Estimated by a model fitted to DFT

surrogate HSE06 predicts that Au on Si's site next to interstitial Ni in silicon (remark: shallow levels aren't counted) has a thermodynamic 0/-1 level above the valence band of 0.61 eV. ML-estimated HSE06 predicts that W_int, q = +6 in LaAlO3 (rhombohedral) has an energy barrier for diffusion (excluding formation) of 3.65 eV. ML-predicted HSE06 gives substitutional barium on the zirconium sublattice beside an aluminum atom occupying a zirconium site in monoclinic ZrO2 (remark: shallow levels aren't counted) a transition level above valence band (0/-1) of 0.91 eV. ML-predicted HSE06 predicts that Ti at a site normally held by W adjacent to a single Sn atom replacing W in bulk 2H-WS2 has a pair binding energy (Sn_W(-1) + Ti_W(-1) → Sn_W–Ti_W(-2)) of -0.15 eV.